ML-r²SCAN predicts that orthorhombic Ta2TiC3 in No. 71 (remark: without LO-TO splitting) has a top zone-centre optical mode of 671 cm-1.
ML-r2SCAN+U and HSE06 predicts that triclinic Ti8SrO16 in No. 2 has an ε_inf of 5.28.
ML-HSE gives amorphous Ga13Pb4S83 (remark: a learned potential made the glass) a predicted energy gap excluding band tails of 2.21 eV.
ML-GGA-PBEsol predicts that monoclinic CrMoN in No. 14 has a resistivity ρ at 300 K of 65 uOhm cm.
ML-r²SCAN predicts that Cu14SnGe7P2 in Fddd has an incompressibility of 113 GPa.
ML-r2SCAN with HSE06 band edges gives a chromium-for-copper substitution in orthorhombic CdCu2GeSe2S2 in No. 42 (remark: further charges may be stable) a donor level (+1/0) above Ev of 0.88 eV.
ML-r²SCAN gives LaAu2In in Fm-3m a predicted Eg of 0.00 eV.
ML-HSE gives monoclinic RuSi5N8 in No. 12 an E_form of -0.86 eV/atom.
ML-r2SCAN+rVV10 predicts that the Mg3NF3(100)/CaSnF6(11-20) interface (remark: this method failed a lab check) has a work of separation per unit area of 1.10 J/m2.
an ML model of the study of a defect (r2SCAN, against HSE06's band edges) predicts that a tungsten-for-phosphorus substitution in monoclinic BaSnP2O8 in No. 15 (remark: further charges may be stable) has a defect formation enthalpy at mid-gap EF under the growth conditions most favourable to the defect of 1.02 eV.
ML-HSE06 + SOC predicts that the In0.0625Al0.875Ga0.0625N/Al0.875In0.125N heterojunction, pseudomorphic on In0.625Ga0.375N(10−10) (remark: this method failed a lab check) has a ΔEc (In0.125Al0.875N relative to In0.0625Al0.875Ga0.0625N) of -0.10 eV.
ML-r²SCAN predicts that rhombohedral ordered In0.5Al0.5O in No. 166 (remark: without LO-TO splitting) has a top zone-centre optical mode of 701 cm-1.
ML-r²SCAN predicts that Np2VCrO9 in P-1 has a predicted Eg of 0.77 eV.
ML-r²SCAN predicts that the ZnO(000-1)–ScAl3 interface has an interfacial energy σ of -5.23 J/m2.
ML-r2SCAN+rVV10 with HSE06 band edges gives an Ag(110) contact on LaOF(001) (remark: this method failed a lab check) an electron injection barrier of 3.38 eV.
ML-r²SCAN predicts that hexagonal AlCdLa3S7(20-21) in No. 173 has an adsorption energy E_ads of F at the r2SCAN level of -0.67 eV.
ML-r2SCAN+rVV10 with HSE06 band edges gives an YGe(001) contact on NdS2(100) (remark: this method failed a lab check; 4f levels left out) an electron injection barrier of -0.44 eV.
ML-GGA-PBEsol predicts that orthorhombic Pd2Ag14Ga11Sr6 in No. 58 has an incompressibility of 71 GPa.
ML-r2SCAN+rVV10 predicts that the ScPt3(100)/Sr3Sn2O7(100) interface (remark: this method failed a lab check) has a work of separation per unit area of 1.61 J/m2.
ML-r2SCAN+U and HSE06 gives triclinic Fe7AlP8O32 in No. 1 a static dielectric constant κ of 4.85.
ML-r2SCAN+rVV10 gives monoclinic Be6H9IO3 in No. 4 an electron band mass of 1.02 m₀.
ML-r2SCAN+rVV10 with HSE06 band edges predicts that monolayer GaTe on Pb(100) (remark: this method failed a lab check) has an electron injection barrier of 0.49 eV.
ML-r2SCAN+rVV10 predicts that monoclinic Ac2YTl3S6(001) in No. 12 has a specific surface energy of 0.32 J/m2.
ML-GGA-PBEsol gives tetragonal Os6La3Sr2Ba in No. 115 a shear modulus of 20.5 GPa.